Predictions of a model fitted to DFT for known or invented materials.

LaSiP3 in P21/c by ML-r2SCAN+rVV10 => static permittivity 16.9
Au3MnBi2 in Cmcm, #63 by ML-r2SCAN+rVV10 => estimated band gap 0.00 eV
Zn2S in R-3m, #166, (0001) face by ML-r2SCAN => work function 4.92 eV
Y4PdSi4 in P21/c, #14, (110) face by ML-r2SCAN => surface energy 1.31 J/m²
CaHBr (001)/Sr2Si (100) junction by ML-r2SCAN+rVV10 with HSE06 band edges => valence offset (film less substrate) -4.43 eV
Zn3PbTi8F40 in Cm, #8 by ML-PBE0 => static permittivity 10.7
Sc16Te7SCl16 in P-3m1, #164 by ML-r2SCAN+rVV10 => bulk modulus 29.3 GPa
crystalline WN–a-HfSiO4 interface by ML-r2SCAN (remark: a learned potential made the glass) => unrelaxed work of separation 1.38 J/m²
Sr2MnRuO6 in I4/m by ML-r2SCAN => estimated band gap 0.00 eV
Wadsley–Roth Nb12WO33, (310) face by ML-r2SCAN => ionization potential 6.53 eV
CsKLi2Se2 in P3, #143 by ML-HSE06 => electronic permittivity 3.74
crystalline NbYC2–a-HfO2 interface by ML-r2SCAN (remark: a learned potential made the glass) => unrelaxed work of separation 2.49 J/m²
Co4NbRu in C2/m, #12, (001) face by ML-r2SCAN => work function 4.56 eV
Ba3CaTi2O8 in P21/m by ML-r2SCAN and r2SCAN+rVV10 => static permittivity 16.9
K2NiF4-structured Sr2TiO4 (001) with a Fe (110) overlayer by ML-r2SCAN+rVV10 with HSE06 band edges => electron barrier 0.04 eV
Al0.375Ga0.625As0.6875P0.3125/GaAs on GaP0.375Sb0.625(110) by ML-HSE06+SOC (remark: this method failed a lab check) => hole barrier from the first layer into the second -0.26 eV